Values estimated by a neural network:

crystal; theory; remark; n-type SBH [eV]
La5Si3/GaN (10-10) interface; ML-r2SCAN with HSE06 band edges; this method failed a lab check; 0.86
CuTe/BAs (001) interface; ML-r2SCAN with HSE06 band edges; this method failed a lab check; 1.30
ZrSi2/GaN (0001) interface; ML-r2SCAN with HSE06 band edges; this method failed a lab check; 0.53
YPb2/Si (001) interface; ML-r2SCAN with HSE06 band edges; this method failed a lab check; 0.16
RuSb/Si (001) interface; ML-r2SCAN with HSE06 band edges; this method failed a lab check; 0.54
ScGe/Si (001) interface, with Al segregation; ML-r2SCAN with HSE06 band edges; this method failed a lab check; 0.29
Nb3Sn/GaN (10-10) interface; ML-r2SCAN with HSE06 band edges; this method failed a lab check; 0.90
Sc5Si3/Si (001) interface, with Ca segregation; ML-r2SCAN with HSE06 band edges; this method failed a lab check; 0.12
ZrBi on O-terminated diamond(111); ML-r2SCAN with HSE06 band edges; this method failed a lab check; 3.50
Ti3Au/c-BN (001) interface; ML-r2SCAN with HSE06 band edges; this method failed a lab check; 3.16
ScZn/GaN (000-1) interface; ML-r2SCAN with HSE06 band edges; this method failed a lab check; 0.35
HfN on 3C-SiC(110); ML-r2SCAN with HSE06 band edges; this method failed a lab check; 0.54